Surrogate-model predictions

Q: What does ML-estimated r²SCAN+rVV10 give for 6H SiC(0001)B on R-3m KPrO2(0001)?
A: The work of separation is 1.05 J/m².

Task: estimate the ML-estimated r²SCAN+rVV10 result for a film of V3B4(110) [Immm] on boron nitride (110) [F-43m] (remark: this method failed a lab check: work of separation).
Answer: work of separation 2.08 J/m²

Q: What does ML-estimated r²SCAN+rVV10 give for I4/mmm NbGa3(001) on C2/c BiVO4(010) (remark: this method failed a lab check: work of separation)?
A: The work of separation is 1.38 J/m².

Q: What does ML-estimated r²SCAN+rVV10 give for P6/mmm HfB2(0001) on R-3m PdCoO2(01-12)?
A: The work of separation is 4.44 J/m².

Task: estimate the ML-estimated r²SCAN+rVV10 result for P63/mmc AlTi4N3(0001) on I4/mmm Dy2O2Te(103) (remark: this method failed a lab check: work of separation).
Answer: work of separation 2.36 J/m²

Q: What does ML-estimated r²SCAN+rVV10 give for a film of gallium(III) selenide (010) [Cc] on YNiSb(110) [F-43m]?
A: The work of separation is 1.46 J/m².

Task: estimate the ML-estimated r²SCAN+rVV10 result for I4/mmm Mn3Ga(001) on Fm-3m GeTe(100) (remark: this method failed a lab check: work of separation).
Answer: work of separation 2.2 J/m²

Task: estimate the ML-estimated r²SCAN+rVV10 result for a film of niobium diarsenide (20-1) [C2/m] on titanium trialuminide (001) [I4/mmm].
Answer: work of separation 2.96 J/m²